Estimated by a model fitted to DFT

TaNi3(001) covered by CoSn(10-10) / ML-estimated r2SCAN+rVV10 / interface separation energy 4.08 J/m2
lithium(110) covered by LuMg(111) / ML-estimated r2SCAN+rVV10 / interface separation energy 1.44 J/m2
Pm-3m VIr3(110) on P21 Te2O5(001) / ML-estimated r2SCAN+rVV10 (remark: this method failed a lab check: work of separation) / interface separation energy 2.81 J/m2
Zr(0001) on B-ended TaB2(0001) (aluminium diboride structure) / ML-estimated r2SCAN+rVV10 (remark: this method has passed no lab check, and failed one on pairs that react) / work of interfacial separation per unit area 6.55 J/m2
NbIr3(100) covered by Ni3Sn4(001) / ML-estimated r2SCAN+rVV10 / interface separation energy 3.9 J/m2
hexaindium heptasulfide (100) covered by tantalum diantimonide (001) / ML-estimated r2SCAN+rVV10 (remark: this method failed a lab check: work of separation) / interface separation energy 1.85 J/m2
copper(I) chloride (100) covered by rhombohedral lanthanum aluminate (01-12) / ML-estimated r2SCAN+rVV10 / interface separation energy 1.54 J/m2
krypton difluoride (112) covered by lanthanum lutetium oxide (001) / ML-estimated r2SCAN+rVV10 / interface separation energy 2.39 J/m2